Surrogate-model predictions

ML-predicted HSE06 predicts that C on S's site next to Te on S's site in 2H-MoS2 in P63/mmc (remark: shallow levels aren't counted) has a ε(0/-1) referenced to the valence band edge of 0.74 eV.
estimated HSE06 predicts that a nearest-neighbor pair of Si on the O site and a Ca atom occupying a Hf site in HfZrO4 in Pc (an ordered alloy) has a binding energy of the pair in charge state +2 of 2.05 eV.
ML-predicted HSE06 predicts that Se on O's site next to Sr on La's site in rhombohedral LaAlO3 in R-3c (remark: shallow levels aren't counted) has a transition level above valence band (+1/-1) of 1.52 eV.
ML-r2SCAN gives interstitial Si carrying total charge -2 in AlN in P63mc (wurtzite) a hopping barrier for long-range diffusion of 1.34 eV.